Estimates, from a fitted model

Table. ML-estimated electrical resistivity [μΩ cm].
YSi6: 76
Co3Ge2S2 [R-3m]: 267
Re2Hg2O7: 392
ZnCoNiAs2: 61
tetragonal Nb4VMg3 [I4/mcm]: 63
PrB2Pd2C: 85
DyGeS: 60
Yb5MnPb3: 133